A fitted model's guesses for possibly hypothetical materials (not first-principles results).

ML-r2SCAN with HSE06's shift run on a-Bi0.57B0.43O0.659N0.561 (remark: a learned potential made the glass; this method failed a lab check) finished: estimated Tauc optical gap = 2.61 eV
ML-r2SCAN with HSE06's shift run on a-Ge24As3Se73 (remark: a learned potential made the glass; this method failed a lab check) finished: estimated Tauc optical gap = 1.75 eV
ML-r2SCAN with HSE06's shift run on amorphous 66.7Ta2O5-25ZrO2-8.3GeO2 (mol%) (remark: a learned potential made the glass; this method failed a lab check) finished: estimated Tauc optical gap = 4.72 eV
ML-r2SCAN with HSE06's shift run on amorphous 53.8ZrO2-19.8HfO2-9.9La2O3-16.5MgO (mol%) (remark: a learned potential made the glass; this method failed a lab check) finished: estimated Tauc optical gap = 5.29 eV
ML-r2SCAN with HSE06's shift run on a-Sb44In19Te37 (remark: a learned potential made the glass; this method failed a lab check) finished: estimated Tauc optical gap = 0.28 eV
ML-r2SCAN with HSE06's shift run on a-Ag6Se94 (remark: a learned potential made the glass; this method failed a lab check) finished: estimated Tauc optical gap = 1.09 eV
ML-r2SCAN with HSE06's shift run on amorphous Zr47Hf45Al8 oxide (remark: a learned potential made the glass; this method failed a lab check) finished: estimated Tauc optical gap = 5.24 eV
ML-r2SCAN with HSE06's shift run on amorphous Hf54Ta40Zr6 oxide (remark: a learned potential made the glass; this method failed a lab check) finished: estimated Tauc optical gap = 4.87 eV